Estimates, from a fitted model

# ML-estimated static dielectric constant; ML-estimated band gap energy [eV]; ML-estimated Debye temperature Θ_D [K]
Nb<sub>2</sub>Ca<sub>5</sub>P<sub>2</sub>O<sub>15</sub> 12.9 4.3 484
NaEr3Al9BC10 28.1 1.6 601
BeBa<sub>2</sub>Ge<sub>2</sub>O<sub>7</sub> 8.8 5.3 388
Na<sub>0.95</sub>K<sub>0.05</sub>TaO<sub>3</sub> 164 3.9 521
Cd<sub>0.5</sub>F<sub>2</sub>Pb<sub>0.5</sub> 17.2 5.8 253
Nb<sub>2</sub>PbMgO<sub>8</sub> 21.1 3.3 424
CoSmLiO<sub>3</sub> [C2/m] 18.5 2.5 427
Sr<sub>3</sub>LaTa<sub>0.6</sub>Nb<sub>2.4</sub>O<sub>12</sub> 38.2 4.2 419
TaCsO<sub>3</sub> 127 3.9 264
Na<sub>0.85</sub>K<sub>0.15</sub>Cl 5.7 8.3 297
Zn<sub>2</sub>HoO<sub>5</sub> 11.6 3.8 409
CuSr<sub>2</sub>Si<sub>2</sub>O<sub>7</sub> 7.9 3.2 460
Ba<sub>1.92</sub>Nd<sub>0.0392</sub>La<sub>0.0008</sub>Ce<sub>0.04</sub>MgGe<sub>2</sub>O<sub>7</sub> 8.8 5.2 374
BaSn<sub>0.75</sub>Ti<sub>0.25</sub>O<sub>3</sub> 27.3 3.6 503
VZn<sub>2</sub>ScO<sub>6</sub> [R3] 16.6 3.0 482
ErNd<sub>3</sub>Ca<sub>4</sub>O<sub>10</sub> 20.9 5.2 434
HfTaLaO<sub>6</sub> 35.8 4.3 408
Ba<sub>4</sub>H<sub>16</sub>Pt<sub>2</sub>WO<sub>18</sub> 9.4 2.9 264
RbS₃Ta 33.1 1.1 195
LiN<sub>0.8</sub>Cl<sub>0.2</sub>O<sub>3</sub> [R-3c] 6.5 4.5 392
Nd<sub>2</sub>SiO<sub>5</sub> 13.2 6.0 418
Ag<sub>2</sub>PdTl<sub>2</sub>Br<sub>2</sub>O<sub>4</sub> [C2/m] 12.8 1.4 154
Mg<sub>0.95</sub>Fe<sub>0.05</sub>O 10.7 4.9 897
Hg<sub>2</sub>Dy<sub>2</sub>S<sub>5</sub> 15.8 2.2 192
AgTa<sub>0.6</sub>Nb<sub>0.4</sub>O<sub>3</sub> 407 2.8 362
Rh<sub>6</sub>Ni<sub>3</sub>Hf<sub>2</sub>S<sub>16</sub> 18.7 0.49 321
Pr<sub>3</sub>Yb<sub>4</sub>As<sub>3</sub>O<sub>15</sub> 16.0 3.0 368
YCdVS<sub>5</sub> [Pna2<sub>1</sub>] 15.3 1.3 281
Ge3As2O9 7.5 4.5 335
CI<sub>2</sub> 6.4 2.5 119
TiYbSrSb<sub>3</sub>O<sub>10</sub> 27.6 2.6 374
Bi<sub>2</sub>CdEu<sub>3</sub>P<sub>3</sub>O<sub>16</sub> 13.7 2.8 366